A fitted model's guesses for possibly hypothetical materials (not simulated directly):

[ML-PBEsol + SOC] NaCr2Cu2Te6 (space group P-31m): resistivity ρ at 300 K = 87 μΩ·cm
[ML-GGA-PBEsol] Fe3Bi (space group Pm-3m): resistivity ρ at 300 K = 22.3 μΩ·cm
[ML-r²SCAN] PrSi₂Zr₂ (space group P3̄m1): resistivity ρ at 300 K = 41.4 μΩ·cm
[ML-GGA-PBEsol] Sc₃SiTe₂ (space group C2/m): resistivity ρ at 300 K = 24.5 μΩ·cm
[ML-r²SCAN] O₂PdV (space group P6₃/mmc): resistivity ρ at 300 K = 9.6 μΩ·cm
[ML-GGA-PBEsol] B₂₉Co₂₁Mn₈V (space group Pmm2): resistivity ρ at 300 K = 49 μΩ·cm
[ML-r²SCAN] As₈Li₈Mg₃Sr (space group R3̄m): resistivity ρ at 300 K = 50 μΩ·cm
[ML-r²SCAN] BIr₃Sc (space group Pm3̄m): resistivity ρ at 300 K = 27.1 μΩ·cm
[ML-r²SCAN] La4TaMn7Al7GaC4 (space group P4/mmm): resistivity ρ at 300 K = 104 μΩ·cm
[ML-PBEsol + SOC] OSnTm₃ (space group Pm3̄m): resistivity ρ at 300 K = 48 μΩ·cm
[ML-r²SCAN] BaGe₃Rh (space group I4mm): resistivity ρ at 300 K = 27.3 μΩ·cm
[ML-r²SCAN] As₂CaCoRu (space group I4/mmm): resistivity ρ at 300 K = 32.1 μΩ·cm
[ML-r²SCAN] Tb5AsTe5 (space group C2/m): resistivity ρ at 300 K = 34.9 μΩ·cm
[ML-r²SCAN] Al₃Ge₂IrSc₃ (space group P6̄2m): resistivity ρ at 300 K = 39.8 μΩ·cm
[ML-GGA-PBEsol] Ga₅Mn₃Ru₁₀Se₂ (space group Fm3̄m): resistivity ρ at 300 K = 48 μΩ·cm
[ML-r²SCAN] MnPtSn (space group P6̄2m): resistivity ρ at 300 K = 30.6 μΩ·cm